Surrogate-model predictions

## Pm-3n Cr3Si(100) on P42/mnm IrO2(110)
ML-estimated r2SCAN+rVV10 results
ideal work of separation: 4.16 J/m²